# Surrogate-model predictions for materials that may not exist (not simulated directly)

[ML-r2SCAN meta-GGA] Sr₂InRh₃O₈ [#160] (remark: without LO-TO splitting): highest phonon wavenumber at q = 0 (without LO–TO splitting) = 615 cm-1
[ML-r2SCAN+rVV10 with HSE06 band edges] RbNdO₂(10-14) grown on CuAlTe₂(110) (remark: 4f levels left out): valence-band offset (RbNdO₂ minus CuAlTe₂) = -1.51 eV
[ML-r2SCAN meta-GGA] barium titanate (BaTiO₃) [#20], (1 1 0) slab: IP = 4.83 eV
[ML-HSE06 hybrid DFT] Mg₃B₆C₈ [#15]: predicted bandgap = 1.57 eV
[ML-r2SCAN meta-GGA] LaZnPO [R-3m]: r2SCAN high-frequency relative permittivity = 7.82
[ML-r2SCAN+rVV10 with HSE06 band edges] Nb₂O₅(111)/Tl(0001) interface: n-type barrier height = 0.50 eV
[ML-r2SCAN meta-GGA] amorphous Y₀.₅₆Bi₀.₄₄O₁.₅ (remark: a learned potential made the glass): static dielectric constant = 20.8
[ML-r2SCAN meta-GGA] TaTi₆Al₃Ga₈Ag₃ [#11]: plasma frequency = 2.43 eV